Surrogate-model predictions

ML-estimated r2SCAN+rVV10 predicts that face-centered cubic Rh(110) on a cubic TiRu(111) substrate has a work of separation of 5.79 J/m².
ML-estimated r2SCAN+rVV10 gives orthorhombic Sc2Se3(001) on an orthorhombic Sc2S3(001) substrate a work of separation of 1.41 J/m².
ML-estimated r2SCAN+rVV10 gives cubic LaNi2(111) on a CsCl-type ErMg(100) substrate a work of separation of 2.37 J/m².
ML-estimated r2SCAN+rVV10 gives cubic NiAl(111) on a tetragonal Ba2ZrO4(001) substrate (remark: this method failed a lab check: work of separation) a work of separation of 1.11 J/m².
ML-estimated r2SCAN+rVV10 predicts that high-temperature BaGeO3(001) on a cubic GaSb(110) substrate has a work of separation of 0.38 J/m².
ML-estimated r2SCAN+rVV10 predicts that I4/mmm Bi2O2Se(101) on I4/mmm Dy2O2Te(101) has a work of separation of 1.48 J/m².
ML-estimated r2SCAN+rVV10 predicts that I41md NbAs(101) on Pm-3m Ti3AlC(100) has a work of separation of 2.99 J/m².
ML-estimated r2SCAN+rVV10 gives orthorhombic ZrPtGe(001) on an α-Tl(10-11) substrate a work of separation of 1.74 J/m².
ML-estimated r2SCAN+rVV10 gives Pm-3n Nb3Pt(110) on P63mc CdSe(11-20) (remark: this method failed a lab check: work of separation) a work of separation of 2.22 J/m².
ML-estimated r2SCAN+rVV10 gives hexagonal NiSb(0001) on an orthorhombic PdGe(111) substrate a work of separation of 3.03 J/m².
ML-estimated r2SCAN+rVV10 predicts that Cu3Au-type HfIr3(100) on a cubic Ca(100) substrate has a work of separation of 3.34 J/m².
ML-estimated r2SCAN+rVV10 predicts that cubic Co2MnSi(110) on a rhombohedral BiAlO3(11-20) substrate (remark: this method failed a lab check: work of separation) has a work of separation of 1.83 J/m².